Estimated by a model fitted to DFT

| crystal | functional | remark | work of separation [J/m²] |
|---|---|---|---|
| tetragonal MnGa (001)/D0a TaNi3 (010) | estimated r2SCAN+rVV10 | - | 4.5 |
| antifluorite Ir2P (110)/C15 MgCu2 (110) | estimated r2SCAN+rVV10 | - | 3.7 |
| W2B (101) (CuAl2 type)–Y (0001) interface | estimated r2SCAN+rVV10 | this method has passed no lab check, and failed one on pairs that react | 3.7 |
| CaCu5-type ThIr5 (10-10)/hexagonal Pr (0001) | estimated r2SCAN+rVV10 | - | 4.1 |
| cubic BaMoO3 (111)/cubic BaSnO3 (100) | estimated r2SCAN+rVV10 | this method failed a lab check: work of separation | 2.9 |
| tetragonal Ta5Si3 (110)/C15 MgCu2 (111) | estimated r2SCAN+rVV10 | - | 3.6 |
| PbWO4 (101) (scheelite type)–Pb (001) interface | estimated r2SCAN+rVV10 | this method failed a lab check: a work of adhesion's change between two substrates | 0.4 |
| cubic TiN (100)/cubic YbHg (110) | estimated r2SCAN+rVV10 | - | 1.6 |
| TiSi (001) (FeB type)–Pd (111) interface | estimated r2SCAN+rVV10 | this method has passed no lab check, and failed one on pairs that react | 4.2 |
| orthorhombic LaAsTe (100)/chalcopyrite MgGeP2 (110) | estimated r2SCAN+rVV10 | - | 0.8 |
| fcc Rh (100)/tetragonal Nb5Si3 (100) | estimated r2SCAN+rVV10 | - | 5.3 |
| hexagonal Mg (0001)/cubic NbC (100) | estimated r2SCAN+rVV10 | - | 1.5 |
| orthorhombic HfSi2 (001)/δ-Ni2Si (101) | estimated r2SCAN+rVV10 | - | 3.5 |
| B2 TiTc (100)/δ-NbN (100) | estimated r2SCAN+rVV10 | - | 6.2 |
| trigonal HfS2 (0001)/orthorhombic RuGa2 (001) | estimated r2SCAN+rVV10 | - | 0.8 |
| cubic Co2MnSi (111)/B2 YAg (111) | estimated r2SCAN+rVV10 | - | 3.4 |
| VB (101) (CrB type)–Nb (110) interface | estimated r2SCAN+rVV10 | this method has passed no lab check, and failed one on pairs that react | 4.7 |
| LiGaO2 (010) (β-NaFeO2 type)–Ce (001) interface | estimated r2SCAN+rVV10 | this method failed a lab check: a work of adhesion's change between two substrates | 2.4 |
| BaF2 (111) (fluorite type)–Li (110) interface | estimated r2SCAN+rVV10 | this method failed a lab check: a work of adhesion's change between two substrates | 0.6 |
| YF3 (010) (β-YF3 type)–AgMg (110) interface | estimated r2SCAN+rVV10 | this method failed a lab check: a work of adhesion's change between two substrates | 0.4 |
| Ti5Si3 (10−10) (Mn5Si3 type)–CuPd (110) interface | estimated r2SCAN+rVV10 | this method has passed no lab check, and failed one on pairs that react | 4.4 |
| α-MoB (001)/monoclinic LuNbO4 (22-1) | estimated r2SCAN+rVV10 | this method failed a lab check: work of separation | 1.2 |
| C2/m CoGe(100) on Fm-3m LaN(100) | estimated r2SCAN+rVV10 | this method failed a lab check: work of separation | 2.4 |
| NiGe (210) (MnP type)–Rh (111) interface | estimated r2SCAN+rVV10 | this method has passed no lab check, and failed one on pairs that react | 3.5 |